formula  symmetry  functional  result
MnV2O7  R-3, no. 148  ML-HSE  electronic permittivity 4.79
C9H3F5O2  C2, no. 5  ML-r²SCAN  electronic permittivity by r2SCAN 2.63
ZnSnSiO5  Pnma  ML-r²SCAN  electronic permittivity by r2SCAN 3.20
Ca6Sn2NH  Fm-3m, no. 225  ML-r²SCAN  electronic permittivity 13.3
SrNiF4  Cmc21, no. 36  ML-r²SCAN  electronic permittivity 2.42
AgScCr2O8·2H2O  P-1, no. 2  ML-HSE  electronic permittivity 3.66
CaCuMnO4  Pmc21, no. 26  ML-HSE  electronic permittivity 5.95
CaZn3Cd2Ag6F24  P-1, no. 2  ML-HSE  electronic permittivity 2.93
Sr2Cu2TeSF2  P4mm, no. 99  ML-HSE  electronic permittivity 5.11
LaCd8AgTe4S4O2  R3m, no. 160  ML-HSE  electronic permittivity 6.30
LiNi2O4  P-421m, no. 113  ML-HSE  electronic permittivity 6.26
InAsTe  Fmm2  ML-r²SCAN  electronic permittivity 11.4
Cd3(PO4)2  P21/c, no. 14  ML-r²SCAN  electronic permittivity by r2SCAN 3.10
NaAgF2  R-3m, no. 166  ML-r²SCAN  electronic permittivity by r2SCAN 2.59
Ca(NF3)2(CF4)2  Pbcn, no. 60  ML-HSE  electronic permittivity 1.86
Ba3Hf2O7  I4/mmm, no. 139  ML-r²SCAN  electronic permittivity 4.13
Pr2TeSe2  I-42d, no. 122  ML-r²SCAN and r²SCAN+rVV10  electronic permittivity 9.3
Ba3CoO4  C2/c, no. 15  ML-HSE  electronic permittivity 3.93
NaAlBSbTe3Se3  Cc  ML-r²SCAN  electronic permittivity 7.58
BaPdF6  R-3, no. 148  ML-HSE  electronic permittivity 2.76
BeSe  P63mc, no. 186  ML-r²SCAN  electronic permittivity by r2SCAN 5.57
Y3Al4Tl3Cu6O18  P1, no. 1  ML-r²SCAN  electronic permittivity 4.52
Ca5Ge3As4H8O25  Cm  ML-r²SCANh  electronic permittivity 2.82
La6As2PSe12N3  P4mm, no. 99  ML-r²SCAN  electronic permittivity by r2SCAN 7.37
Lu2Ti2O5Se2  I4/mmm, no. 139  ML-r²SCAN  electronic permittivity 6.85
NaPb2InS4  C2/m, no. 12  ML-r²SCAN  electronic permittivity 8.7
LiCaP3O9  P-1, no. 2  ML-r²SCAN  electronic permittivity 2.51
K2RbC3O3F9  Cm, no. 8  ML-r²SCAN  electronic permittivity 1.90
RhSnTe  P21/c, no. 14  ML-r²SCAN  electronic permittivity 25.6
ordered In0.25Ga0.75N  Pmn21, no. 31  ML-r²SCAN  electronic permittivity by r2SCAN 5.94
Na2TiF6  P42/mnm, no. 136  ML-HSE  electronic permittivity 1.99
Sr2InSbTe6  Pc, no. 7  ML-HSE  electronic permittivity 10.4